Estimated by a model fitted to DFT

surrogate r²SCAN+rVV10 run on Cmcm ZrSi2(010) deposited on Pnma GeSe(100) (remark: this method failed a lab check: work of separation) finished: ideal work of separation (W_sep) = 1.94 J m⁻²
surrogate r²SCAN+rVV10 run on Na(110)/C(111) (diamond type) interface (remark: this method failed its lab check) finished: separation work = 0.88 J m⁻²
surrogate r²SCAN+rVV10 run on P63/mmc Tl(0001) deposited on P-31c Ti6O(10-10) finished: ideal work of separation (W_sep) = 2.29 J m⁻²
surrogate r²SCAN+rVV10 run on P-3m1 PtTe2(0001) deposited on Fm-3m NaH(100) (remark: this method failed a lab check: work of separation) finished: ideal work of separation (W_sep) = 0.29 J m⁻²
surrogate r²SCAN+rVV10 run on Cmcm CaTi2O4(001) on R-3c Ni3C(01-12) finished: ideal work of separation (W_sep) = 2.26 J m⁻²
surrogate r²SCAN+rVV10 run on I4/mmm In(101) deposited on P42/mnm IrO2(100) finished: ideal work of separation (W_sep) = 2.24 J m⁻²
surrogate r²SCAN+rVV10 run on Pm-3m BaSnO3(100) deposited on F-43m AlAs(100) finished: ideal work of separation (W_sep) = 2.29 J m⁻²
surrogate r²SCAN+rVV10 run on Pna21 CdP2(100) deposited on Cmcm La3TaO7(100) finished: ideal work of separation (W_sep) = 0.86 J m⁻²
surrogate r²SCAN+rVV10 run on Fm-3m GeTe(111) deposited on F-43m CdSe(111)A finished: ideal work of separation (W_sep) = 0.62 J m⁻²
surrogate r²SCAN+rVV10 run on F-43m AlSb(110) deposited on R-3c LaAlO3(10-14) finished: ideal work of separation (W_sep) = 1.36 J m⁻²
surrogate r²SCAN+rVV10 run on Ce(001)/rhombohedral trifluoride-structured AlF3(11−20) interface (remark: this method failed a lab check: a work of adhesion's change between two substrates) finished: separation work = 0.93 J m⁻²
surrogate r²SCAN+rVV10 run on P63/mmc Ru(10-10) on R-3m Sb(0001) finished: ideal work of separation (W_sep) = 2.86 J m⁻²
surrogate r²SCAN+rVV10 run on Fm-3m Ca(111) on P63/mmc Ta3AlC2(0001) finished: ideal work of separation (W_sep) = 2.22 J m⁻²
surrogate r²SCAN+rVV10 run on I4/mmm ZrH2(101) deposited on I4/mcm Co2B(101) finished: ideal work of separation (W_sep) = 3.15 J m⁻²
surrogate r²SCAN+rVV10 run on Fm-3m GdSb(100) deposited on Pa-3 PdSb2(100) finished: ideal work of separation (W_sep) = 1.37 J m⁻²
surrogate r²SCAN+rVV10 run on Be(0001)/TiSi-terminated Mn5Si3-structured Ti5Si3(10−11) interface (remark: this method has passed no lab check, and failed one on pairs that react) finished: separation work = 2.6 J m⁻²
surrogate r²SCAN+rVV10 run on Pm-3m HoTl(110) deposited on R-3m RbLuO2(10-14) (remark: this method failed a lab check: work of separation) finished: ideal work of separation (W_sep) = 1.04 J m⁻²
surrogate r²SCAN+rVV10 run on P6/mmm YCu5(11-21) on P63mc CdSe(10-10) (remark: this method failed a lab check: work of separation) finished: ideal work of separation (W_sep) = 1.43 J m⁻²
surrogate r²SCAN+rVV10 run on Pt(001)/anti-rutile-structured Ti2N(111) interface (remark: this method has passed no lab check, and failed one on pairs that react) finished: separation work = 4.55 J m⁻²
surrogate r²SCAN+rVV10 run on R-3m BaSiF6(11-20) deposited on R-3m RbDyO2(0001) finished: ideal work of separation (W_sep) = 0.27 J m⁻²
surrogate r²SCAN+rVV10 run on Cmcm HfGe2(021) deposited on Fm-3m Yb(110) finished: ideal work of separation (W_sep) = 2.27 J m⁻²
surrogate r²SCAN+rVV10 run on P21/c MoO2(10-1) deposited on Fdd2 Au2O3(010) (remark: this method failed a lab check: work of separation) finished: ideal work of separation (W_sep) = 1.7 J m⁻²
surrogate r²SCAN+rVV10 run on Fm-3m Cu(110) on Fd-3m MgRh2O4(110) (remark: this method failed a lab check: work of separation) finished: ideal work of separation (W_sep) = 2.85 J m⁻²
surrogate r²SCAN+rVV10 run on Fd-3m Ti2C(100) deposited on Fm-3m Ni(110) finished: ideal work of separation (W_sep) = 3.98 J m⁻²
surrogate r²SCAN+rVV10 run on Pm-3m YbPd(111) deposited on P4/nmm LaCuOSe(102) (remark: this method failed a lab check: work of separation) finished: ideal work of separation (W_sep) = 1.46 J m⁻²
surrogate r²SCAN+rVV10 run on Fm-3m Cs2SnCl6(111) deposited on P-3m1 CaCd2As2(0001) finished: ideal work of separation (W_sep) = 0.34 J m⁻²
surrogate r²SCAN+rVV10 run on AgMg(110)/TiSi2(111) (C49 type) interface (remark: this method has passed no lab check, and failed one on pairs that react) finished: separation work = 1.77 J m⁻²
surrogate r²SCAN+rVV10 run on Cmcm CaAg(111) deposited on P-3m1 SrMg2N2(0001) (remark: this method failed a lab check: work of separation) finished: ideal work of separation (W_sep) = 0.98 J m⁻²
surrogate r²SCAN+rVV10 run on Cmcm HfTe5(021) on P6/mmm TiB2(0001) finished: ideal work of separation (W_sep) = 3.25 J m⁻²
surrogate r²SCAN+rVV10 run on I4/mmm Y2BiO2(101) on Pm-3m MgAu(100) finished: ideal work of separation (W_sep) = 1.31 J m⁻²
surrogate r²SCAN+rVV10 run on P63/mmc Ti2GaC(10-10) deposited on R-3m AgScO2(01-12) (remark: this method failed a lab check: work of separation) finished: ideal work of separation (W_sep) = 1.8 J m⁻²
surrogate r²SCAN+rVV10 run on Pm-3m YPt3(110) on F-43m BeS(110) (remark: this method failed a lab check: work of separation) finished: ideal work of separation (W_sep) = 1.69 J m⁻²